Estimated by a model fitted to DFT

Compound  Theory  Remark  Work of interfacial separation [J m⁻²]
Mg(10-10) on top of ZrB₁₂(111)  surrogate r2SCAN+rVV10  -  3.97
ScB₂(11-20) on top of LaRh₂(100)  surrogate r2SCAN+rVV10  -  3.95
Fm-3m TaC(100) on P4/nmm LaSF(001)  surrogate r2SCAN+rVV10  this method failed a lab check: work of separation  0.8
AlInAs₂(100) [zincblende (110)] on top of AgInSe₂(110)  surrogate r2SCAN+rVV10  -  1.38
R-3m PdCoO2(01-12) on Immm Sr2PdO3(001)  surrogate r2SCAN+rVV10  this method failed a lab check: work of separation  0.82
ScTe(10-10) on top of Ni₂B(101)  surrogate r2SCAN+rVV10  -  1.64
In(101) on top of MnTiO₃(0001)  surrogate r2SCAN+rVV10  this method failed a lab check: work of separation  0.88
Pm-3m NbRh3(111) on R-3c GaF3(0001)  surrogate r2SCAN+rVV10  this method failed a lab check: work of separation  2.03